Machine-learning estimates for real and hypothetical materials.

Calculations on RbCrSn2Cl8 [P-4] with ML-r2SCAN+rVV10 shifted to the HSE06 gap yield a refractive index at 589 nm of 2.05. Calculations on SrMnSb₂Se₄Br₂ [C2/m, monoclinic] with ML-r2SCAN+rVV10 shifted to the HSE06 gap yield a refractive index at 589 nm of 3.51. With ML-r2SCAN+rVV10 shifted to the HSE06 gap, we obtain for Na₂TlInTe₄ [I4̄2m, tetragonal] a refractive index at 589 nm of 3.69. With ML-r2SCAN+rVV10 shifted to the HSE06 gap, we obtain for C₈H₇CuF₃N₄O₄S [Cc, monoclinic] a refractive index at 589 nm of 1.70. With ML-r2SCAN+rVV10 shifted to the HSE06 gap, we obtain for Ni₃(TeO₃)₂N₂ [C2/m, monoclinic] a refractive index at 589 nm of 2.31. With ML-r2SCAN+rVV10 shifted to the HSE06 gap, we obtain for C₈H₁₁La₂NPtSe [P1̄, triclinic] a refractive index at 589 nm of 2.22. Calculations on LiNbO₃ [R3m, rhombohedral] with ML-r2SCAN+U shifted to the HSE06 gap yield a refractive index at 589 nm of 2.18. With ML-r2SCAN shifted to the HSE06 gap+SOC, we obtain for K₉CuAt₆I₄Cl [P1, triclinic] a refractive index at 589 nm of 1.89.